In place of calculations or measurements, all entries below give a machine-learned model's estimate of what the named method would yield. Some random noise has been added.

For the film-substrate work of separation (including relaxation, with the impurity remaining on the surface where it is more stable) for the Pb (001)-on-NiSi (011) interface carrying 4.0 hydrogen atoms per square nanometre (remark: not checked against measurements), the estimated r2SCAN value is about 0.8 J/m².
Going by estimated r2SCAN, the relaxed separation work (lower of the values for leaving the impurity on the film or on the substrate) for the Bi (0001)-on-NiSi (111) interface carrying chlorine at a dose of 5.3e14 cm^-2 (remark: not checked against measurements) should be about 0.1 J/m².
The work of separation (relaxed, with the impurity staying on whichever surface gives the lower energy) obtained with estimated r2SCAN for Au (001) on ZnF₂ (110) with fluorine at a coverage of 0.83 ML where the two meet (remark: not checked against measurements) is 0.8 J/m².
What does estimated r2SCAN give for the relaxed film-substrate work of separation of the interface between Be (0001) and B-terminated NbB₂ (0001) containing 5.2 atoms/nm² of sulfur (remark: not checked against measurements)? 0.11 J/m².
Estimated r2SCAN relaxed adhesion energy (work per area to split the interface, minimized over which surface keeps the impurity) for Ni (111) on β-gallia-type Al₂O₃ (100) with 0.60 ML of fluorine trapped beneath the film (remark: not checked against measurements): 0.4 J/m².
For the interface between AgMg (110) and W₂B (101) containing carbon at an areal density of 13.2 nm^-2 (remark: not checked against measurements), the work of separation (relaxed separated slabs minus the joined interface, per unit area, with the impurity on its preferred side) at the estimated r2SCAN level of theory is 1.4 J/m².
This section concerns the TiN (001)/HfC (001) interface after the addition of 11.7 atoms of boron per square nanometre (remark: this method has passed no lab check, and failed one on pairs that react), whose relaxed adhesion energy (work per area to split the interface, minimized over which surface keeps the impurity) in estimated r2SCAN+rVV10 is 1.90 J/m².
For a film of Ca (111) on Ti-terminated Ti₂AlC (0001) with nitrogen at a coverage of 0.86 ML at the interface (remark: this method has passed no lab check, and failed one on pairs that react), estimated r2SCAN+rVV10 gives the work of separation (relaxed, with the impurity staying on whichever surface gives the lower energy) as 2.7 J/m².
Here the relaxed separation work (lower of the values for leaving the impurity on the film or on the substrate) for Ir (111) in contact with CaWO₄ (001) across an interface containing 2/3 ML of boron (remark: this method failed a lab check: a work of adhesion's change between two substrates) is given by estimated r2SCAN+rVV10 as about 1.6 J/m².
For the work of separation after relaxation of Ag (001) deposited over 11.9 atoms/nm² of chlorine on WSi₂ (001) (remark: this method has passed no lab check, and failed one on pairs that react), estimated r2SCAN+rVV10 yields 1.2 J/m².
Note that the estimated r2SCAN+rVV10 relaxed separation energy per unit area for W (110) in contact with N-terminated tungsten carbide-type TaN (101̄2) across an interface containing oxygen impurities at 9.4e14 cm⁻² (remark: this method has passed no lab check, and failed one on pairs that react) is 1.8 J/m².
For a system consisting of corundum-type Al₂O₃ (0001) covered first with titanium at an areal density of 8.9 nm^-2 and then with Rh (111) (remark: not checked against measurements), the estimated r2SCAN relaxed separation energy per unit area is 2.4 J/m².
Within estimated r2SCAN, the relaxed work of separation (cost per unit area of detaching the film, with the impurity on the more favourable face) for the interface between Au (111) and Ti-terminated Ti₂SC (0001) containing nitrogen at a dose of 6.5e14 cm^-2 (remark: not checked against measurements) comes to 1.12 J/m².
For reference, the estimated r2SCAN+rVV10 relaxed work of separation for B-terminated W₂B (001) coated with Ag (111), with an amount of boron equivalent to 3/4 ML at the boundary (remark: this method has passed no lab check, and failed one on pairs that react) is 2.2 J/m².
